Surrogate-model predictions

estimated r2SCAN+rVV10 predicts that Fd-3m HfW2(111) on Im-3m Ra(110) has an interfacial work of separation of 2 J/m2.

estimated r2SCAN+rVV10 gives orthorhombic CsPbBr3(010)/BiI3(01-12) an interfacial work of separation of 0.4 J/m2.

estimated r2SCAN+rVV10 predicts that Al(111)/Zr(10-10) has an interfacial work of separation of 3.1 J/m2.

estimated r2SCAN+rVV10 gives P63/mmc TaS2(0001) on P63/mmc SrAgP(10-10) (remark: this method failed a lab check: work of separation) an interfacial work of separation of 0.7 J/m2.

estimated r2SCAN+rVV10 gives W2B(211)/Hf5Al3N(10-10) an interfacial work of separation of 4.3 J/m2.

estimated r2SCAN+rVV10 predicts that Nb2Se3(10-1)/MnPd(110) has an interfacial work of separation of 1.4 J/m2.

estimated r2SCAN+rVV10 gives RuAl(110)/BeTe(110) (remark: this method failed a lab check: work of separation) an interfacial work of separation of 1.6 J/m2.

estimated r2SCAN+rVV10 gives β-W(100)/Ti(10-11) an interfacial work of separation of 5.5 J/m2.